Surrogate-model predictions

Hf3AlN(010) [Cmcm]/Hf2Ge(101) [I4/mcm] by ML-r2SCAN+rVV10 => ideal work of separation 3.88 J m⁻²
Pb(100) [Fm-3m]/SrTl(110) [Pm-3m] by ML-r2SCAN+rVV10 => ideal work of separation 1.08 J m⁻²
ScB2(0001) [P6/mmm]/CaAgAs(10-10) [P-62m] by ML-r2SCAN+rVV10 (remark: this method failed a lab check: work of separation) => ideal work of separation 2.76 J m⁻²
LiO(10-10) [P63/mmc]/Sb2Te2Se(0001) [R-3m] by ML-r2SCAN+rVV10 => ideal work of separation 0.24 J m⁻²
MoP(0001) [P-6m2]/Ti3O(0001) [P-31c] by ML-r2SCAN+rVV10 => ideal work of separation 5.27 J m⁻²
Re(0001) in contact with AlPO4(10−12) (berlinite type) by ML-r2SCAN+rVV10 (remark: this method failed a lab check: a work of adhesion's change between two substrates) => ideal work of separation 1.02 J m⁻²
Zn(0001) in contact with BN(0001) (layered boron nitride structure) by ML-r2SCAN+rVV10 (remark: this method failed its lab check) => ideal work of separation 0.3 J m⁻²
Al(110) [Fm-3m]/HfTe3(001) [P21/m] by ML-r2SCAN+rVV10 => ideal work of separation 0.96 J m⁻²
LaPb3(111) [Pm-3m]/Co2AlSi2(0001) [P-3m1] by ML-r2SCAN+rVV10 => ideal work of separation 1.74 J m⁻²
La(001) in contact with NbC(001) (rock salt type) by ML-r2SCAN+rVV10 (remark: this method has passed no lab check, and failed one on pairs that react) => ideal work of separation 2.22 J m⁻²
CaCN2(11-20) [R-3m]/Bi2Te2S(0001) [R-3m] by ML-r2SCAN+rVV10 => ideal work of separation 0.33 J m⁻²
Pm-3m RbGeI3(100) on Fm-3m MgO(100) by ML-r2SCAN+rVV10 => ideal work of separation 0.24 J m⁻²
CuI(10-10) [P63mc]/ZrGeO4(112) [I41/a] by ML-r2SCAN+rVV10 => ideal work of separation 0.38 J m⁻²
RbI(100) [Fm-3m]/Ca4Bi2O(001) [I4/mmm] by ML-r2SCAN+rVV10 => ideal work of separation 0.23 J m⁻²
Fd-3m MgAl2O4(110) on Ibam SiS2(010) by ML-r2SCAN+rVV10 => ideal work of separation 0.33 J m⁻²
TaN(100) [Fm-3m]/Mn2Au(110) [I4/mmm] by ML-r2SCAN+rVV10 => ideal work of separation 2.23 J m⁻²